Estimates, from a fitted model

Columns: ML-estimated band gap [electron volts]; ML-estimated bulk modulus [GPa]
CsSmZnS3: 3.23, 30.8
LiFeNb2O7: 2.13, 136
Li$_{2}$In$_{2}$Si$_{0.5}$Sn$_{0.5}$Se$_{6}$: 2.27, 29.6
Sr$_{2}$HgMoO$_{6}$: 2.62, 117
LiBi9TeSe6S7: 0.61, 42.3
TlCeS$_{3}$: 1.70, 43.5
Zn2In2Bi2Se3S5: 1.52, 40.3
GdY$_{4}$Cr$_{3}$S$_{12}$: 1.13, 90